Values estimated by a neural network for known or invented materials (not calculations):

ML-r²SCAN predicts that the Li<sub>2</sub>Mo<sub>2</sub>O<sub>7</sub> (001) surface (space group No. 2) (from the bulk band edges) has an ionization potential of 8.05 eV.
ML-HSE predicts that the Mn<sub>2</sub>O<sub>7</sub>Zn<sub>3</sub> (100) surface (space group No. 36) (from the bulk band edges) has an ionization potential of 6.92 eV.
ML-HSE predicts that the (012) surface of Al4ZnCdAs6P2 (space group P21/m) (from the bulk band edges) has an ionization potential of 5.42 eV.
ML-HSE predicts that the NbO<sub>4</sub>Sc (001) surface (space group No. 52) (from the bulk band edges) has an ionization potential of 8.48 eV.